Predictions of a model fitted to DFT for materials that may not exist (not first-principles results):

Crystal	Space group	Method	Resistivity × MFP along the best axis [×10⁻¹⁶ Ω m²]
Co8Sn7Pb21S8	Imm2	ML-r2SCAN	35.2
Y3Ag7P4	Imm2	ML-r2SCAN	28.2